These calculated values have been blurred a little, so none is exact.

Note on a substitutional As impurity (Ge or Si site) at the Si0.5Ge0.5-on-Si(110) interface (1.19×10¹⁴ cm⁻²) (remark: the alloy is an ordered stand-in): relative energy (Si site in the 3rd Si atomic layer vs. main interface site) with approximate HSE06 is about 0.05 eV.
Question: For Br in an interfacial interstitial site of the Si0.5Ge0.5/Si(110) heterostructure (1.19×10¹⁴ cm⁻²) (remark: another sort of site lies lower; the alloy is an ordered stand-in), what is the energy change on moving from the main interface site to an interstitial site in the interior of Si0.5Ge0.5 in approximate HSE06? Answer: -0.02 eV.
In the case of Fe_Al, Fe_Ga or Fe_In at the In0.5Al0.5P/In0.5Ga0.5P(001) interface (1.55×10¹⁴ cm⁻²), the total energy with the impurity replacing Ga in the fourth atomic layer of In0.5Ga0.5P minus that with it at the main interface site from approximate r2SCAN is about -0.02 eV.
The relative energy ΔE (substituting for Ga in GaAs atomic layer 7, main interface site = 0) for the Fe-on-Ga or Fe-on-In substitutional defect at the interface of In0.25Ga0.75As on (001) GaAs (1.56×10¹⁴ cm⁻²), according to approximate r2SCAN, is about 0.1 eV.
For Br in an interfacial interstitial site of the Si0.5Ge0.5/Si(110) heterostructure (1.19×10¹⁴ cm⁻²) (remark: another sort of site lies lower; the alloy is an ordered stand-in), we find the approximate r2SCAN solute energy relative to the main interface site (substituted for Ge, second atomic layer on the Si0.5Ge0.5 side) to be -0.16 eV.
The energy change on moving from the main interface site to an interstitial site in the bulk of silicon obtained with approximate r2SCAN for H in an interfacial interstitial site of the Si0.5Ge0.5/Si(111) heterostructure (1.95×10¹⁴ cm⁻²) (remark: the alloy is an ordered stand-in) is 0.0 eV.
